# ML estimates for possibly hypothetical materials

When the KSmS₂(101̄4) (R3̄m)/MoTe₂(0001) (P6₃/mmc) heterojunction is calculated with ML-r2SCAN+rVV10 with HSE06 band edges (remark: 4f levels left out), the VBO (KSmS₂ relative to MoTe₂) is -0.42 eV.

When the HfO₂(210) (Pca2₁)/Sc₂Te₃(001) (Fddd) heterojunction is calculated with ML-r2SCAN+rVV10 with HSE06 band edges, the VBO (HfO₂ relative to Sc₂Te₃) is -3.91 eV.

We ran ML-r2SCAN+rVV10 with HSE06 band edges on the PbS(100) (Fm3̄m)/CaHI(001) (P4/nmm) heterojunction and found that its VBO (PbS relative to CaHI) is 2.39 eV.

When the Bi₂In₄S₉(100) (P2₁/m)/SiGe(110) (F4̄3m) heterojunction is calculated with ML-r2SCAN+rVV10 with HSE06 band edges, the VBO (Bi₂In₄S₉ relative to SiGe) is -1.98 eV.

When the InSb(110) (F4̄3m)/MgBr₂(0001) (P3̄m1) heterojunction is calculated with ML-r2SCAN+rVV10 with HSE06 band edges, the VBO (InSb relative to MgBr₂) is 3.38 eV.

We ran ML-r2SCAN+rVV10 with HSE06 band edges on the Tb₂O₂Te(103) (I4/mmm)/TlYO₂(0001) (P6₃/mmc) heterojunction (remark: 4f levels left out) and found that its VBO (Tb₂O₂Te relative to TlYO₂) is 0.33 eV.

We ran ML-r2SCAN+rVV10 with HSE06 band edges on the InGaO₃(0001) (P6₃/mmc)/MgB₉N(0001) (R3̄m) heterojunction and found that its VBO (InGaO₃ relative to MgB₉N) is -2.94 eV.

When the GeAsSe(001) (Pnna)/InGaAs₂(100) (P4̄m2) [zincblende (110)] heterojunction is calculated with ML-r2SCAN+rVV10 with HSE06 band edges, the VBO (GeAsSe relative to InGaAs₂) is -1.14 eV.